{"compound": "melt-quenched amorphous Ge₃₇Se₃₆Te₁₇Sb₁₀", "method": "ML-r2SCAN+rVV10", "remark": "a learned potential made the glass", "mass density [g/cm3]": 5.1}
{"compound": "Tl(0001) bonded to CaO(110) (rock salt type)", "method": "ML-r2SCAN+rVV10 with HSE06 band edges", "Schottky barrier Φ_n [eV]": 2.0}
{"compound": "K₄O₈TeW", "space_group": "P4/mmm", "method": "ML-r2SCAN", "shear elastic modulus [GPa]": 33}
{"compound": "B₈LiMgSc₂", "space_group": "P6/mmm", "method": "ML-r2SCAN", "bulk modulus K [GPa]": 159}
{"compound": "CaMnCrO4", "space_group": "C2/c", "method": "ML-r2SCAN+U", "average electron effective mass [m₀]": 1.8}
{"compound": "amorphous SrSiO3 on GaN", "method": "ML-r2SCAN with hybrid band edges", "remark": "a learned potential made the glass; this method failed a lab check", "conduction band offset (CBO, barrier for electrons) [eV]": 2.6}
{"compound": "Sc7Mn2Ru2AlO2", "space_group": "Imm2", "method": "ML-r2SCAN", "shear elastic modulus [GPa]": 66}
{"compound": "Br₂Cl₂KMgNa", "space_group": "Pnma", "system": "Cl-site vacancy (V_Cl)", "method": "an ML model of the study of a defect (r2SCAN+rVV10, against HSE06's band edges)", "remark": "further charges may be stable", "formation energy of the defect with the Fermi level at mid-gap, under growth conditions that favour it [eV]": 0.1}
{"compound": "CsPbSe₄V", "space_group": "P1̄", "method": "ML-HSE06", "estimated energy band gap [eV]": 2.0}
{"compound": "Mn₃Ta gate electrode on ZrO₂, with 2 interfacial O atoms per nm²", "method": "ML-r2SCAN", "remark": "a learned potential made the glass; this method failed a lab check", "effective work function (EWF) [eV]": 4.1}
{"compound": "Al₂Li₂O₁₆TeW₃", "space_group": "P2", "method": "ML-r2SCAN", "electronic part of the relative permittivity at the r²SCAN level": 4.2}
{"compound": "BAs(111)B (F4̄3m)/W₂B(101) (I4/mcm), lattice match 2", "method": "ML-r2SCAN+rVV10", "remark": "this method failed a lab check", "separation work [J m-2]": 3.9}
{"compound": "(001) Cs₁₂O₃Te₂ surface", "space_group": "P2₁/m", "method": "ML-r2SCAN+rVV10", "work function φ [eV]": 1.9}
{"compound": "Ba₃O₁₄Si₄Sr₂", "space_group": "Pna2₁", "method": "ML-r2SCAN", "static ε_r": 10}
{"compound": "Ca in Cu at 500 K", "method": "ML-r2SCAN", "ΔG_seg (bulk → GB) [eV]": -1.4}
{"compound": "GeLiSe₂", "space_group": "P2/m", "method": "ML-r2SCAN", "estimated energy band gap [eV]": 1.0}